Estimates, from a fitted model

# ML-estimated fundamental gap [eV]; ML-estimated Vickers hardness [GPa]; ML-estimated Debye θ [kelvins]; ML-estimated α_L [10⁻⁶/K]; ML-estimated formation enthalpy [eV/atom]
YbHg5S4F5: 2.34, 1.47, 178, 20, -1.47
K3Cd2Br7: 4.14, 0.337, 154, 31, -1.57
ordered Mg0.5Hg1.5PbSeCl4: 2.92, 0.65, 141, 24, -1.02
Cs2SnBr3Cl3: 3.52, 0.69, 121, 40, -1.63
Ca0.988Sb0.012O: 6.16, 5.8, 643, 13, -3.28
Si0.87Ge0.13: 1.02, 9.3, 553, 3.4, -0.05
InAgTeS: 1.39, 1.45, 173, 6.4, -0.40
KBi3(ClO2)2: 3.18, 1.38, 200, 21, -1.49
CsB3P2Se10: 2.47, 2.06, 169, 22, -0.38
Sn0.98In0.02S2: 2.18, 2.24, 227, 11, -0.52
ordered Ba1.5Ca0.5Ge: 0.69, 1.57, 184, 17, -0.61
BeZnSO: 4.35, 5.7, 522, 7.7, -1.80
Mn0.9Ni0.1O: 3.54, 5.6, 500, 12, -1.92
NdBSe3 (Pna21): 2.00, 3.04, 234, 13, -1.22
KAl3P2S10: 3.46, 2.68, 272, 15, -0.99
Sr4LiBi3O12: 2.37, 5.5, 347, 14, -2.07